Estimated by a model fitted to DFT

At the ML-predicted HSE06 level, a complex of a Cu_i interstitial and a nickel atom at an interstitial site in diamond cubic Si [Fd-3m] shows a charge-conserving binding energy for Cu_i(+1) + Ni_i(0) → Cu_i–Ni_i(+1) of 0.12 eV. At the ML-predicted HSE06 level, the nearest-neighbour pair of the Li-on-Ga substitution and substitutional Se on the N site in wurtzite GaN shows a charge-neutral pair binding energy of 4.04 eV. At the ML-estimated HSE06 level, the Ga_Al-Nb_Al complex in θ-Al2O3 shows a binding energy of the complex formed via Ga_Al(0) + Nb_Al(+1) → Ga_Al–Nb_Al(+1) of 0.01 eV. At the ML-HSE06 level, a complex of substitutional N on the C sublattice and an extra, interstitial Fe atom in 4H-SiC [P63mc] shows a binding energy (positive if they attract) (N_C(+1) + Fe_i(0) + e⁻ → N_C–Fe_i(0)) of 0.32 eV. At the surrogate HSE06 level, calcium replacing a zirconium atom next to an extra, interstitial chlorine atom in monoclinic ZrO2 [P21/c] (remark: shallow levels aren't counted) shows a (-1/-2) level measured from the valence band maximum of 2.84 eV. At the ML-predicted HSE06 level, the As_Ga-La_Ga pair in zinc-blende GaAs (remark: shallow levels aren't counted) shows a transition level above valence band (+2/+1) of 0.52 eV. At the ML-predicted HSE06 level, Ti on Hf's site next to interstitial Ni in monoclinic HfO2 [P21/c] (remark: shallow levels aren't counted) shows a transition level above valence band (+2/+1) of 2.28 eV. According to ML-estimated HSE06, the Al_O-Sn_La pair in rhombohedral LaAlO3 has a fixed-charge binding energy for Al_O(+1) + Sn_La(+1) → Al_O–Sn_La(+2) of 1.91 eV. According to ML-HSE06, a complex of Sn at a Si site and Sr in place of one Si atom in low quartz (SiO2) has a fixed-charge binding energy for Sn_Si(0) + Sr_Si(0) → Sn_Si–Sr_Si(0) of 0.81 eV. According to surrogate r2SCAN, substitutional P on the Ag sublattice diffusing with a Ag vacancy in fcc Ag has an energy barrier for diffusion (excluding formation) of 0.54 eV. At the surrogate HSE06 level, As on N's site next to Mg on Si's site in β-Si3N4 [P63/m] (remark: shallow levels aren't counted) shows an energy of the +1/0 transition above the valence band top of 1.61 eV. According to surrogate HSE06, fluorine substituting for antimony paired with substitutional tellurium on the antimony sublattice in zinc-blende GaSb [F-43m] has a binding energy of the complex formed via F_Sb(0) + Te_Sb(+1) → F_Sb–Te_Sb(+1) of 0.46 eV. According to ML-predicted HSE06, the nearest-neighbour configuration of C on the O sublattice and H at an interstitial site in rutile SnO2 has a binding energy with pair and constituents neutral of 1.89 eV. According to ML-HSE06, Na substituting for W adjacent to the Lu_W substitutional defect in 2H-WSe2 has a fixed-charge binding energy for Lu_W(-1) + Na_W(0) → Lu_W–Na_W(-1) of 1.31 eV. According to surrogate HSE06, a complex of substitutional Na on the Al sublattice and a P_N substitution in wurtzite AlN has a binding energy when E_F lies at the conduction band's bottom of -0.09 eV. According to surrogate r2SCAN, Zr atom at an interstitial site with charge 0 in Si2N2O (orthorhombic) has an activation energy for migration of 0.94 eV. At the ML-estimated HSE06 level, the Ge_Zr-Sr_Si complex in zircon (ZrSiO4) (remark: shallow levels aren't counted) shows a ε(-1/-2) referenced to the valence band edge of 2.39 eV. According to ML-predicted HSE06, a complex of an interstitial H atom and the Mo_In substitutional defect at nearest-neighbour separation in bixbyite In2O3 has a binding energy for Mo_In(+1) + H_i(+1) → Mo_In–H_i(+2) of -0.3 eV. According to surrogate HSE06, the Cl interstitial and Hf substituting for Mo on neighbouring sites in 2H-MoS2 [P63/mmc] has a pair binding energy for a Fermi level at the conduction band's bottom of 0.63 eV. According to surrogate HSE06, Cu on Zn's site next to Cu on Zn's site in wurtzite ZnO has a binding energy (positive if they attract) (between neutral defects) of 0.19 eV. At the ML-estimated HSE06 level, interstitial I [+1] in GeO2 (α-quartz) shows a kinetic barrier to long-range diffusion of 0.88 eV. At the ML-estimated HSE06 level, tin substituting for boron paired with an extra, interstitial chlorine atom in BN [F-43m] shows a binding energy (positive if they attract) (Sn_B(+1) + Cl_i(+1) → Sn_B–Cl_i(+2)) of -0.67 eV. At the ML-predicted HSE06 level, N(i) in charge state +1 in YOF [R-3m] (rhombohedral) shows a migration barrier of 1.62 eV.